Na3Li3Pr2Ga4Te12 in P21 by ML-r2SCAN → formation energy from the elements -1.01 eV per atom
Sc3RuC4 contact to Ga2AsP(110) by ML-r2SCAN with HSE06 band edges (remark: this method failed a lab check) → electron injection barrier 0.88 eV
PtGa2 contact to CdTe(110) by ML-r2SCAN → interface energy per unit area 0.75 J m-2
orthorhombic perovskite calcium hafnium sulfide, sulfur self-interstitial, in the growth limit that most favours this defect by ML-r2SCAN with HSE06 band edges (remark: further charges may be stable) → formation energy ΔE_f with the Fermi level at the center of the bandgap 1.36 eV
GaAs0.375Sb0.625/In0.5Al0.25Ga0.25P heterojunction grown on GaAs(001) by ML-HSE06 with spin–orbit coupling (remark: this method failed a lab check) → valence band offset E_v(GaAs0.375Sb0.625) − E_v(In0.5Al0.25Ga0.25P) 1.40 eV
Ta11RuGe24 in C2 by ML-PBEsol → B_0 166 GPa
YSi5 in P-1, (001) slab by ML-r2SCAN+rVV10 → surface energy σ 1.16 J m-2
NbSb4 in P4/mcc, (100) slab by ML-r2SCAN → surface energy σ 0.50 J m-2
K4TiAs6Ru3F18 in P1 by ML-r2SCAN → formation energy from the elements -2.33 eV per atom
K2LiScBr6 in Fm-3m by ML-r2SCAN+rVV10 → m_h* 1.33 mₑ
KTaInBi4S9 in Pm by ML-r2SCAN+rVV10 → formation energy from the elements -0.68 eV per atom
BaMg2Sb2 in P-3m1, antimony-site oxygen by ML-HSE06 (remark: further charges may be stable) → (0/+) level relative to the valence band maximum 0.95 eV
Tm2Te3 in R-3c by ML-HSE06 (remark: 4f levels left out) → estimated E_gap 1.86 eV
TmCuAsO in P4/nmm by ML-r2SCAN → shear modulus μ 36.8 GPa
Fm-3m Mg2Sn(111)/F-43m BAs(110) heterojunction by ML-r2SCAN+rVV10 with HSE06 band edges → valence band offset E_v(Mg2Sn) − E_v(BAs) 0.55 eV
CuGaAl2O5 in C2/m, (001) slab by ML-r2SCAN → surface energy σ 1.26 J m-2